Surrogate-model predictions

ML-estimated r²SCAN gives Nb interstitial migration in wurtzite GaN (singly positive) a migration barrier of 1.68 eV.
ML-HSE predicts that vacancy-mediated C diffusion on the O sublattice in tetragonal ZrO2 (doubly negative) has a migration barrier of 3.6 eV.
ML-predicted HSE gives Mo on Ga's site next to Ti on Ga's site in beta-Ga2O3 (C2/m) (remark: shallow levels aren't counted) a (+3/+2) CTL above the VBM of 1.69 eV.
estimated HSE gives a nearest-neighbor N_{O}–Zn_{Si} pair in HfSiO4 (I4_1/amd, no. 141) a pairing energy for N_{O}^+1 + Zn_{Si}^0 → (N_{O}–Zn_{Si})^+1 (> 0 is attractive) of 3.14 eV.